Learned estimates of DFT results for possibly hypothetical materials (not first-principles results).

Hf<sub>3</sub>O<sub>3</sub>N<sub>2</sub> in Cm, (110) slab, from the bulk band edges by ML-HSE06 => ionization potential (IP) 6.23 eV
CsNbB<sub>2</sub>O<sub>6</sub> in Pmn2<sub>1</sub>, (210) slab, from the bulk band edges by ML-r2SCAN => ionization potential (IP) 7.18 eV
La<sub>3</sub>AlO<sub>6</sub> in Cmc2<sub>1</sub>, (130) slab, from the bulk band edges by ML-r2SCAN => ionization potential (IP) 4.92 eV
Ba<sub>2</sub>AlMoO<sub>6</sub> in P2<sub>1</sub>/c, (001) slab, from the bulk band edges by ML-HSE06 => ionization potential (IP) 2.73 eV
SrZrO3 in C2/c, (11-2) surface, from the bulk band edges by ML-HSE06 => ionization potential (IP) 7.08 eV
Ge(SO<sub>3</sub>)<sub>2</sub> in P2<sub>1</sub>/c, (011) slab, from the bulk band edges by ML-r2SCAN => ionization potential (IP) 8.68 eV
NiO in C2/c, (11-1) surface, from the bulk band edges by ML-r2SCAN+U => ionization potential (IP) 5.29 eV
AlGeH<sub>3</sub>CO<sub>3</sub> in R-3, (14-50) slab, from the bulk band edges by ML-r2SCAN => ionization potential (IP) 7.10 eV
Sr<sub>4</sub>ZnO<sub>5</sub> in Pnma, (112) slab, from the bulk band edges by ML-HSE06 => ionization potential (IP) 4.15 eV
ZnPd<sub>2</sub>O<sub>3</sub> in I4<sub>1</sub>/amd, (110) slab, from the bulk band edges by ML-HSE06 => ionization potential (IP) 6.15 eV
SrSiTeO<sub>6</sub> in P312, (0001) slab, from the bulk band edges by ML-HSE06 => ionization potential (IP) 5.21 eV
InHf<sub>3</sub>F<sub>15</sub> in R-3c, (11-20) slab, from the bulk band edges by ML-r2SCAN => ionization potential (IP) 11.12 eV
Ca<sub>3</sub>Mg<sub>4</sub>Fe<sub>2</sub>SnO<sub>10</sub> in Cm, (111) slab, from the bulk band edges by ML-r2SCAN+U => ionization potential (IP) 3.47 eV
CuMgF<sub>5</sub> in C2/c, (001) slab, from the bulk band edges by ML-r2SCAN+U => ionization potential (IP) 10.01 eV
MgSi<sub>2</sub>B<sub>2</sub>O<sub>8</sub> in P-1, (1-10) slab, from the bulk band edges by ML-r2SCAN => ionization potential (IP) 7.43 eV
MnVO<sub>4</sub> in Pnma, (211) slab, from the bulk band edges by ML-HSE06 => ionization potential (IP) 8.30 eV
ZnPdPt<sub>2</sub>O<sub>6</sub> in Cmmm, (011) slab, from the bulk band edges by ML-r2SCAN => ionization potential (IP) 5.98 eV
C<sub>6</sub>H<sub>6</sub>Cl<sub>2</sub>FeN<sub>2</sub>S<sub>2</sub> in C2/c, (10-1) slab, from the bulk band edges by ML-HSE06 => ionization potential (IP) 5.06 eV
Ga<sub>2</sub>S<sub>3</sub> in P6<sub>3</sub>cm, (11-20) slab, from the bulk band edges by ML-r2SCAN+rVV10 => ionization potential (IP) 6.32 eV
CaLa<sub>2</sub>Se<sub>4</sub> in I-42d, (101) slab, from the bulk band edges by ML-HSE06 => ionization potential (IP) 5.39 eV
CuF<sub>2</sub> in P2<sub>1</sub>/c, (021) slab, from the bulk band edges by ML-r2SCAN => ionization potential (IP) 7.33 eV
BiYbMoO<sub>6</sub> in P-31c, (11-24) slab, from the bulk band edges by ML-r2SCAN => ionization potential (IP) 5.87 eV
LiCa<sub>2</sub>YSe<sub>4</sub> in P2/m, (001) slab, from the bulk band edges by ML-r2SCAN+rVV10 => ionization potential (IP) 4.57 eV
Co<sub>2</sub>O<sub>3</sub> in C2/m, (20-1) slab, from the bulk band edges by ML-HSE06 => ionization potential (IP) 7.96 eV
Cs<sub>7</sub>SbTe<sub>2</sub> in P1, (011) slab, from the bulk band edges by ML-r2SCAN+rVV10 => ionization potential (IP) 2.02 eV
SrCuSbOSe<sub>2</sub> in P2<sub>1</sub>/m, (001) slab, from the bulk band edges by ML-r2SCAN => ionization potential (IP) 5.09 eV
BiGa<sub>2</sub>S<sub>4</sub> in P4/nnc, (001) slab, from the bulk band edges by ML-HSE06 => ionization potential (IP) 6.16 eV
AgAlSe2 in I-42d, (110) surface, from the bulk band edges by ML-HSE06 => ionization potential (IP) 6.38 eV
Rb<sub>2</sub>MgI<sub>5</sub> in Pnma, (100) slab, from the bulk band edges by ML-HSE06 => ionization potential (IP) 6.24 eV
Sr2Li12Zn9Pt4S23 in I-4, (102) surface, from the bulk band edges by ML-r2SCAN+rVV10 => ionization potential (IP) 5.02 eV
ordered Cs<sub>0.5</sub>K<sub>0.5</sub>GaO<sub>2</sub> in Pbca, (001) slab, from the bulk band edges by ML-HSE06 => ionization potential (IP) 5.87 eV
Sr<sub>5</sub>Si<sub>2</sub>N<sub>6</sub> in C2/m, (11-2) slab, from the bulk band edges by ML-r2SCAN => ionization potential (IP) 2.16 eV